Neural-network predictions:

non-crystalline In0.37La0.29Sn0.28Ga0.06O1.64; ML-DFT (r2SCAN) (remark: a learned potential made the glass); static relative permittivity ε_r: 18
Cu4 Pt6 Rb1 Sn3 Te6 (space group P4mm); ML-DFT (r2SCAN); enthalpy of formation: -0.3 eV atom⁻¹
non-crystalline Si0.61Al0.31Ta0.08O1.885; an ML model of a learned potential; specific mass: 2.7 g/cm^3
rhombohedral LaAlO3(01-12) with an orthorhombic RuB2(110) overlayer; ML-r²SCAN+rVV10 (remark: this method failed a lab check); W_sep: 1.7 J/m²
Ag1 Ir1 S2 (space group R-3m); ML-DFT (r2SCAN); high-frequency dielectric constant ε_∞ (r2SCAN): 11
Ba2 H2 O1 (space group Ibam), (010)-oriented surface; ML-DFT (r2SCAN); γ_surf: 0.3 J/m²
non-crystalline HfBaOxNy (Hf:Ba = 53:47, O:N = 56:44); ML-r²SCAN+rVV10 (remark: a learned potential made the glass); Young's modulus of elasticity: 68 GPa
interface of In0.25Al0.75As0.875Sb0.125 with GaAs0.25Sb0.75 grown on AlAs0.25Sb0.75(001); ML-HSE06 + SOC (remark: this method failed a lab check); barrier height for holes going from the first layer to the second layer: -0.6 eV